β-MoTe2 (001)/trigonal GeO2 (10-11) / ML-r²SCAN+rVV10 with HSE06 band edges (remark: this method failed a lab check) / electron barrier 1.25 eV
ScNi2 (100)/Li3TaO4 (001) / ML-r²SCAN+rVV10 with HSE06 band edges (remark: this method failed a lab check) / electron barrier 1.64 eV